Learned estimates of DFT results (not simulated directly).

When CaCSO5 (Pc) is calculated with ML-DFT-r2SCAN, the second-order elastic constant C44 is 25.2 GPa.

When Hf8N (P42/mnm) is calculated with ML-DFT-r2SCAN, the second-order elastic constant C44 is 82.6 GPa.

When CaMgBi2 (I4/mmm, tetragonal) is calculated with ML-r2SCAN+rVV10, the second-order elastic constant C44 is 23.8 GPa.

When Y2TaIn2Cu2Au4 (P3m1, trigonal) is calculated with ML-DFT-r2SCAN, the second-order elastic constant C44 is 38.9 GPa.

When HfAlSi (Pnma, orthorhombic) is calculated with ML-DFT-r2SCAN, the second-order elastic constant C44 is 88.6 GPa.

When Ti6In3Ga2P3C (P3m1, trigonal) is calculated with ML-DFT-r2SCAN, the second-order elastic constant C44 is 60.4 GPa.

When La4Co3CuSe12 (P-1, triclinic) is calculated with ML-r2SCAN+U, the second-order elastic constant C44 is 30.8 GPa.

We ran ML-DFT-r2SCAN on SrCa2Al (R-3m) and found that its second-order elastic constant C44 is 11.9 GPa.

When Sr7Al18FeNi17 (Cm, monoclinic) is calculated with ML-DFT-r2SCAN, the second-order elastic constant C44 is 52.6 GPa.

When ZrFeB3 (Cmcm, orthorhombic) is calculated with ML-DFT-r2SCAN, the second-order elastic constant C44 is 206.2 GPa.

When Ti6PtSb2 (P-62m, hexagonal) is calculated with ML-r2SCAN+rVV10, the second-order elastic constant C44 is 78.0 GPa.

When Sr3Sc4O9 (R32, rhombohedral) is calculated with ML-DFT-r2SCAN, the second-order elastic constant C44 is 51.8 GPa.

We ran ML-DFT-r2SCAN on CsCu (Pm-3m, cubic) and found that its second-order elastic constant C44 is 7.5 GPa.

We ran ML-DFT-r2SCAN on Y2TaIr4Ge3 (P2/m) and found that its second-order elastic constant C44 is 56.3 GPa.

We ran ML-DFT-r2SCAN on IrSiAs3 (Pc, monoclinic) and found that its second-order elastic constant C44 is 84.5 GPa.

We ran ML-DFT-r2SCAN on SrCe2Zn4Ir3Au2 (P3m1, trigonal) and found that its second-order elastic constant C44 is 23.1 GPa.

We ran ML-DFT-r2SCAN on AcMg2GaGe (I4mm) and found that its second-order elastic constant C44 is 45.1 GPa.

When ZrCo2Ga5 (I4/mmm, tetragonal) is calculated with ML-DFT-r2SCAN, the second-order elastic constant C44 is 87.0 GPa.

When Li2BiSbS4 (R-3m) is calculated with ML-r2SCAN+rVV10, the second-order elastic constant C44 is 26.3 GPa.

When Ba2RhF8 (C2/m, monoclinic) is calculated with ML-DFT-r2SCAN, the second-order elastic constant C44 is 17.3 GPa.

We ran ML-DFT-r2SCAN on Pt7Si2Sn (I4/mmm, tetragonal) and found that its second-order elastic constant C44 is 56.5 GPa.

When AgCrHfSe4 (Imma, orthorhombic) is calculated with ML-r2SCAN+rVV10, the second-order elastic constant C44 is 27.9 GPa.

We ran ML-DFT-r2SCAN on YRhS3 (Pnma, orthorhombic) and found that its second-order elastic constant C44 is 50.3 GPa.

We ran ML-DFT-r2SCAN on RhPd3Zn4 (Pmmm, orthorhombic) and found that its second-order elastic constant C44 is 90.1 GPa.